Machine-learning estimates, not calculations

## zinc-blende GaAs (space group F-43m), Be on Ga's site next to Mo on Ga's site
ML-predicted HSE06 hybrid DFT results
binding energy (positive if they attract) (Be_Ga(-1) + Mo_Ga(+2) → Be_Ga–Mo_Ga(+1)): 0.49 eV